Within ML-r²SCAN, tetragonal AlGe3Hf2NSi2 (P-42m) is found to have a modulus of rigidity (G) of 81 GPa. trigonal Sr3LaCu8Sb8 (strontium lanthanum copper antimonide) (P3) was studied in ML-r²SCAN, where its modulus of rigidity (G) equals 29 GPa.